# Values estimated by a neural network for real and hypothetical materials (not first-principles results)

| compound | space group | system | functional | result |
|---|---|---|---|---|
| K3NaPu2Si3O12 | C2/m | - | ML-r²SCAN shifted to the HSE06 gap | Δn (long-wavelength limit) 0.056 |
| rhombohedral In1 Mn2 Pd4 Sn1 | No. 166 | - | ML-r2SCAN | ρ 9.8 g cm⁻³ |
| tetragonal Hf1 Ni6 Sc1 | No. 123 | - | ML-r2SCAN | interband imaginary permittivity ε″ at 2 eV 41.6 |
| MnGeO4 | P42/m | (201) surface | ML-r2SCAN | predicted surface band gap 0.91 eV |
| monoclinic C3 F1 La1 O9 Sr2 | No. 11 | T = 300 K | ML-r2SCAN | percentage contribution of four-phonon processes to the scattering of heat-carrying phonons 18.1 |
| hexagonal Bi3 Pd6 Sc4 Ti2 | No. 194 | - | ML-r2SCAN | E$_{coh}$ per atom 4.51 eV/atom |
| monoclinic Li1 Mn2 Pd3 | No. 10 | - | ML-r2SCAN | volume-specific absorption cross-section σ$_{abs}$/V of a small sphere in H₂O (700–1350 nm) 3.98 μm²/μm³ |
| rhombohedral B3 Pd3 Ru1 | No. 148 | - | ML-r2SCAN | real part of the relative permittivity at 633 nm 1.9 |
| monoclinic Br1 Cl8 Cs1 H2 | No. 12 | - | ML-r²SCAN shifted to the HSE06 gap | optical absorption edge at 10 μm⁻¹ (direct transitions only) 3.54 eV |
| rhombohedral Cs1 Se2 Y1 | No. 166 | - | ML-r²SCAN+rVV10 shifted to the HSE06 gap | direct optical absorption coefficient α at λ = 589 nm 0.0 per μm |
| orthorhombic Au3 Cl1 F2 S1 Se2 | No. 47 | T = 300 K | ML-r2SCAN | frequency at 50% cumulative lattice thermal conductivity 36.7 cm⁻¹ |
| orthorhombic Ni1 Pt1 W2 | No. 25 | - | ML-r2SCAN | interband imaginary permittivity ε″ at 0.75 eV 45.1 |
| B2Te2Se | Imm2 | at 300 K | ML-r²SCAN+rVV10 | lattice thermal conductivity κ$_L$ for 100 nm grains 12.4 W/(m·K) |
| trigonal ordered Ba$_{1.5}$Ca$_{1.5}$Mn$_2$WO$_9$ | No. 150 | - | ML-r2SCAN | energy of the lowest non-ferromagnetic order relative to the ferromagnetic state -19 meV per magnetic atom |
| tetragonal Ag1 Ba4 Pt1 Rh3 Sb5 | No. 129 | - | ML-r2SCAN | solar absorptance of an opaque sample 50.0 % |
| cubic In3 Ru12 S26 Sb1 | No. 216 | - | ML-r2SCAN | T$_{vis}$ of a 10 nm film 36.3 % |